Estimates from a network trained on simulations (not calculations):

We ran ML-r2SCAN on HfTa3Co2 in Fmm2 and found that its ħω_p is 2.83 eV.
When Zr2Sc5Nb3Sb10 in R3m is calculated with ML-r2SCAN, the ħω_p is 2.06 eV.